Please note that all values here are machine-learned estimates of the indicated method's results, not actual calculations or measurements. Some random noise has been added.

For reference, the surrogate HSE06 total binding energy (energy released on assembling the neutral cluster from isolated neutral defects) for a complex of one vacancy and three Sn and one Zn on adjoining lattice sites in Si is 4.46 eV.
Surrogate HSE06 total binding energy for a monovacancy with three S substituted in its first shell in germanium (remark: all defects neutral): about 6.4 eV.
With surrogate r2SCAN+rVV10, the interfacial work of separation (both surfaces relaxed, impurity retained by the one that binds it more strongly) for In(101) on Mo2N(100) (anti-anatase structure) with a sheet density of 3.0e14 S atoms per cm² between them (remark: this method has passed no lab check, and failed one on pairs that react) is 0.9 J/m².
Applied to a complex of S occupying one O site and Be at a site normally held by Cu at nearest-neighbour separation in cuprite Cu2O, surrogate HSE06 gives the association energy (energy released on pairing, with all species neutral) as about -0.50 eV.
For a system consisting of the ScRh3/Si(001) interface with Te on the Si sublattice (remark: an idealized interface), the surrogate r2SCAN dopant segregation energy is -1.93 eV.
Our surrogate r2SCAN estimate of the interfacial dopant segregation energy for Al occupying one Si site in the interfacial region of Pd2Ge/Si(111) (remark: an idealized interface) is -1.3 eV.
At the surrogate r2SCAN+rVV10 level, the relaxed work of separation for the Au(111)/C40-type TaSi2(11-21) boundary decorated with 5.2e14 atoms/cm² of C (remark: this method has passed no lab check, and failed one on pairs that react) is about 2.1 J/m².
For the segregation energy per atom (most stable interface position minus a position inside the semiconductor) for a single W interstitial sitting between the VPt3 film and the SiGe(001) surface (remark: an idealized interface), the surrogate r2SCAN value is -2.69 eV.
Q: What is the surrogate r2SCAN separation energy per unit area (after relaxation, impurity kept on the side that minimizes the energy) for rock salt-type TiN(001) coated with Fe(110), with 5.6 atoms of Cl per square nanometre at the boundary (remark: not checked against measurements)? A: 0.3 J/m2.
The surrogate r2SCAN number for the relaxed separation work (lower of the values for leaving the impurity on the film or on the substrate) of Ta(110) deposited over 1.1e15 F atoms per square centimetre on ZrN(001) (rock salt structure) (remark: not checked against measurements) is about 1.21 J/m2.
Note on the HfSi2 (C49)/SiGe(001) interface with interstitial Ta (remark: an idealized interface): bulk-to-interface segregation energy with surrogate r2SCAN is -2.3 eV.
With the surrogate r2SCAN functional, the best-site segregation energy (interface minus semiconductor interior) for a substitutional Bi atom where ScSb meets Si(001) (remark: an idealized interface) works out to -1.3 eV.
Entry for a single Sb atom replacing O and the Al-on-Si substitution side by side in HfSiO4 (I41/amd) (remark: all defects neutral): surrogate HSE06 defect-pair binding energy = about 1.7 eV.
Next is the nearest-neighbour pair of the Ta interstitial and one Cr atom in an interstitial position in β-Ga2O3, where surrogate HSE06 puts the pairing energy (isolated neutral defects minus neutral pair, positive if bound) at -0.1 eV.
The predicted neutral-pair binding energy (positive when the pair is more stable than its separate neutral parts) for a defect pair in silicon with substitutional Cu next to the Ti_i defect, using surrogate HSE06, is 2.46 eV.
Our surrogate r2SCAN estimate of the dopant segregation energy for the Mo_i defect where amorphous La0.6Al0.4O1.5 meets Ge(001) (remark: an idealized interface; a learned potential made the glass) is about -3.25 eV.
